Surrogate-model predictions for possibly hypothetical materials (not simulated directly)

With ML-r2SCAN with HSE06's shift, we obtain for amorphous germanium-tellurium-selenium (4 at.% Ge, 89 at.% Te and 7 at.% Se) (remark: a learned potential made the glass; this method failed a lab check) an estimated band gap energy by the Tauc method of 0.5 eV. Calculations on a-B₃₅.₂Mg₁₂.₄O₂₇.₃N₂₅.₂ with ML-r2SCAN with HSE06's shift (remark: a learned potential made the glass; this method failed a lab check) yield an estimated band gap energy by the Tauc method of 5.1 eV.